Estimates, from a fitted model

Table. ML-estimated formation enthalpy [eV/atom].
PaAl3Cl14: -1.9
Ge41 Th8: -0.32
Ac1 Br5 Na2: -2.1
Pu1 S3: -1.4
plutonium(III) fluoride: -4.1
Pt3 Th1: -1.1
U9Cu3O22: -3.2
ThGe3: -0.53
Na4 O5 Pu1: -2.3
YUSe3: -1.9
Hf5 S12 Th1: -1.8
Ca1 O3 Th1: -3.7
O3 Th2: -3.7
Th7W10: -0.03
monoclinic O6 U1 W1 (space group P21/c): -2.7
O5 S1 U1: -2.4
B6 Ni2 U1: -0.49